Rough figures, taken from calculations and perturbed at random

{"compound": "Sc2O3", "system": "In on the Sc site paired with a Sc vacancy in charge state -3, bixbyite", "method": "approximate r2SCAN", "diffusion barrier (in all three dimensions) [eV]": 2.53}
{"compound": "BN", "space_group": "F-43m", "system": "vacancy-mediated Ga diffusion, zinc-blende, on B's site, paired with a vacancy of B, charge -3", "method": "approximate r2SCAN", "kinetic barrier to long-range diffusion (in all three dimensions) [eV]": 3.31}